Predictions of a model fitted to DFT for possibly hypothetical materials:

ML-DFT (r2SCAN) run on (021)-oriented Ag4InPb2Zr6 surface in Pm finished: surface formation energy = 1.36 J/m²
ML-r²SCAN with HSE06 band edges run on Cs3Li4O16RbS4 in P21, sulfur-on-rubidium antisite (S_Rb) (remark: further charges may be stable) finished: transition level ε(0/+1) measured from the VBM = 3.39 eV
ML-hybrid DFT (HSE06) run on Ge7Li6O23Tl4 in Aem2, nitrogen atom occupying an oxygen lattice site (N_O) (remark: further charges may be stable) finished: transition level ε(-1/0) measured from the VBM = 2.05 eV
ML-DFT (r2SCAN) run on (013)-oriented CoNiTi surface in Imma finished: surface formation energy = 2.43 J/m²
ML-DFT (r2SCAN) run on (Pb,P)O_x-inserted amorphous SiO2/HfO2 (inserted cations: 75% Pb, 25% P) (remark: a learned potential made the glass; this method failed a lab check; the HfO2 is largely crystalline) finished: ΔV_th = -0.856 V
ML-DFT (r2SCAN) run on InNNb2Sn2Te2V4 in P4/mmm finished: ω_p = 2.31 eV
ML-HSE06 + SOC run on Al0.125In0.875As/Al0.1875In0.8125As interface, strained to InP (001) (remark: this method failed a lab check) finished: VBM of In0.875Al0.125As relative to In0.8125Al0.1875As = 0.05 eV
ML-hybrid DFT (HSE06) run on Al0.53Y0.32Si0.15Ox glass (remark: a learned potential made the glass) finished: predicted band gap E_g including band-tail states = 5.41 eV
an ML model of a dielectric-dependent hybrid + SOC run on β-In0.5Al1.5O3/β-Ga2O3 interface, strained to β-Al0.75Ga1.25O3 (001) (remark: this method failed a lab check) finished: CBM of β-Ga2O3 relative to β-Al1.5In0.5O3 = -0.76 eV
ML-RPBE run on (001)-oriented CSn3 surface in Pnma finished: DFT-RPBE adsorption energy E_ads of H = 0.15 eV
ML-hybrid DFT (HSE06) run on Ba9Mn7O21 in R-3c finished: predicted E_g = 3.02 eV
ML-DFT (r2SCAN) run on (100)-oriented GeSe2Y3 surface in Immm finished: work function Φ = 2.87 eV
ML-DFT (r2SCAN) run on (001)-oriented AgCd2InS4 surface in I-42m, from the bulk band edges finished: valence band maximum below the vacuum level = 5.61 eV
ML-DFT (r2SCAN) run on CaN2O2Ti2 in R-3m finished: ΔE_f = -2.47 eV atom⁻¹
ML-DFT (r2SCAN) run on Mg3(BO3)2 (magnesium orthoborate) in P21/m finished: electronic contribution to the dielectric constant = 2.74
ML-HSE06 on a learned potential's paths run on FFe3Ga6In3NaO30Si6 in R3m, fluorine vacancy migration, ion charge: -1, path: the easiest finished: activation energy for migration = 4.17 eV